## In₀.₁₂₅Al₀.₆₂₅Ga₀.₂₅N/Mg₀.₀₆₂₅Cd₀.₀₆₂₅Zn₀.₈₇₅O, (0001) orientation, at the in-plane lattice constant of Cd₀.₀₆₂₅Zn₀.₉₃₇₅O
ML-HSE06 + spin-orbit coupling results
remark: this method failed a lab check
valence band offset (In₀.₁₂₅Al₀.₆₂₅Ga₀.₂₅N relative to Mg₀.₀₆₂₅Cd₀.₀₆₂₅Zn₀.₈₇₅O): -0.25 eV

## In₀.₈₁₂₅Al₀.₁₈₇₅As₀.₆₂₅P₀.₃₇₅/In₀.₁₂₅Al₀.₈₇₅P₀.₁₈₇₅Sb₀.₈₁₂₅, (001) orientation, at the in-plane lattice constant of InAs
ML-HSE06 + spin-orbit coupling results
remark: this method failed a lab check
valence band offset (In₀.₈₁₂₅Al₀.₁₈₇₅As₀.₆₂₅P₀.₃₇₅ relative to In₀.₁₂₅Al₀.₈₇₅P₀.₁₈₇₅Sb₀.₈₁₂₅): -0.29 eV